Predictions of a model fitted to DFT for materials that may not exist (not calculations)

Task: estimate the ML-DFT (r2SCAN) result for La2SO6 (C2/c, no. 15) (temp. 300 K).
Answer: phonon frequency below which 90% of the heat is carried 232 cm⁻¹

Task: estimate the ML-DFT (r2SCAN) result for NaEuP4O12 (P2_1/c, no. 14) (temp. 300 K).
Answer: phonon frequency below which 90% of the heat is carried 214 cm⁻¹

Task: estimate the ML-r²SCAN+U result for Li4FeS3 (Cc, no. 9) (temp. 300 K).
Answer: phonon frequency below which 90% of the heat is carried 139 cm⁻¹

Q: What does ML-DFT (r2SCAN) give for GeSi3P2 (P1) (at 300 K)?
A: The phonon frequency below which 90% of the heat is carried is 139 cm⁻¹.

Q: What does ML-DFT (r2SCAN) give for MgMn2Zn3O6 (P1, no. 1) (temp. 300 K)?
A: The phonon frequency below which 90% of the heat is carried is 134 cm⁻¹.

Task: estimate the ML-r²SCAN+rVV10 result for TlCd2SbSe4 (I-42m, no. 121) (temp. 300 K).
Answer: phonon frequency below which 90% of the heat is carried 93 cm⁻¹

Task: estimate the ML-DFT (r2SCAN) result for CuGaMo2O8 (C2/c, no. 15) (temp. 300 K).
Answer: phonon frequency below which 90% of the heat is carried 257 cm⁻¹

Q: What does ML-DFT (r2SCAN) give for Ba2Zn2Sb2O (P6_3/mmc, no. 194) (temp. 300 K)?
A: The phonon frequency below which 90% of the heat is carried is 100 cm⁻¹.

Q: What does ML-DFT (r2SCAN) give for In2CuB8O16 (P2_1/c, no. 14) (temp. 300 K)?
A: The phonon frequency below which 90% of the heat is carried is 270 cm⁻¹.

Q: What does ML-DFT (r2SCAN) give for CdTeS3 (P2_1/c, no. 14) (temp. 300 K)?
A: The phonon frequency below which 90% of the heat is carried is 78 cm⁻¹.

Q: What does ML-r²SCAN+U give for Ac2MgMnO6 (Fm-3m, no. 225) (temp. 300 K)?
A: The phonon frequency below which 90% of the heat is carried is 345 cm⁻¹.

Task: estimate the ML-DFT (r2SCAN) result for Zn2ScNbO6 (R3, no. 146) (temp. 300 K).
Answer: phonon frequency below which 90% of the heat is carried 221 cm⁻¹

Task: estimate the ML-DFT (r2SCAN) result for Ba3CaSn2 (Ibam) (at 300 K).
Answer: phonon frequency below which 90% of the heat is carried 94 cm⁻¹

Task: estimate the ML-DFT (r2SCAN) result for Be(SH)2 (P212121) (at 300 K).
Answer: phonon frequency below which 90% of the heat is carried 151 cm⁻¹

Task: estimate the ML-DFT (r2SCAN) result for TlAs2O6 (P-31m, no. 162) (temp. 300 K).
Answer: phonon frequency below which 90% of the heat is carried 365 cm⁻¹

Q: What does ML-r²SCAN+U give for Mg14NiMnO16 (P4/mmm, no. 123) (temp. 300 K)?
A: The phonon frequency below which 90% of the heat is carried is 295 cm⁻¹.

Q: What does ML-r²SCAN+rVV10 give for Sc2CBr2 (R-3m, no. 166) (temp. 300 K)?
A: The phonon frequency below which 90% of the heat is carried is 186 cm⁻¹.

Task: estimate the ML-r²SCAN+rVV10 result for Na6CoSe4 (P63mc) (at 300 K).
Answer: phonon frequency below which 90% of the heat is carried 97 cm⁻¹

Q: What does ML-DFT (r2SCAN) give for SbInO3 (Pnma, no. 62) (temp. 300 K)?
A: The phonon frequency below which 90% of the heat is carried is 201 cm⁻¹.

Task: estimate the ML-r²SCAN+U result for Cs3WF8 (I-42m, no. 121) (temp. 300 K).
Answer: phonon frequency below which 90% of the heat is carried 126 cm⁻¹

Q: What does ML-DFT (r2SCAN) give for Ca2Zn7F18 (P-1) (at 300 K)?
A: The phonon frequency below which 90% of the heat is carried is 173 cm⁻¹.

Q: What does ML-DFT (r2SCAN) give for Na2OsF7 (P2_1/c, no. 14) (temp. 300 K)?
A: The phonon frequency below which 90% of the heat is carried is 146 cm⁻¹.

Q: What does ML-DFT (r2SCAN) give for Sr8RhSi2O14 (C2) (at 300 K)?
A: The phonon frequency below which 90% of the heat is carried is 318 cm⁻¹.

Task: estimate the ML-r²SCAN+rVV10 result for BaAu2BiSeO3 (P1, no. 1) (temp. 300 K).
Answer: phonon frequency below which 90% of the heat is carried 125 cm⁻¹

Task: estimate the ML-r²SCAN+rVV10 result for BaVSe4 (Pc, no. 7) (temp. 300 K).
Answer: phonon frequency below which 90% of the heat is carried 98 cm⁻¹

Task: estimate the ML-DFT (r2SCAN) result for Zn3InFeO6 (R3m, no. 160) (temp. 300 K).
Answer: phonon frequency below which 90% of the heat is carried 169 cm⁻¹

Q: What does ML-DFT (r2SCAN) give for Ag6MoO6 (R-3, no. 148) (temp. 300 K)?
A: The phonon frequency below which 90% of the heat is carried is 253 cm⁻¹.

Q: What does ML-DFT (r2SCAN) give for CsGaSiO4 (I-4) (at 300 K)?
A: The phonon frequency below which 90% of the heat is carried is 285 cm⁻¹.

Task: estimate the ML-r²SCAN+rVV10 result for NaAsS3 (Pnma, no. 62) (temp. 300 K).
Answer: phonon frequency below which 90% of the heat is carried 130 cm⁻¹

Q: What does ML-DFT (r2SCAN) give for PbCa5O6 (C2/m, no. 12) (temp. 300 K)?
A: The phonon frequency below which 90% of the heat is carried is 291 cm⁻¹.

Q: What does ML-r²SCAN+rVV10 give for BaGa2SiS4 (I222, no. 23) (temp. 300 K)?
A: The phonon frequency below which 90% of the heat is carried is 129 cm⁻¹.

Q: What does ML-r²SCAN+rVV10 give for Ag3NbS2Se2 (Cmm2) (at 300 K)?
A: The phonon frequency below which 90% of the heat is carried is 51.2 cm⁻¹.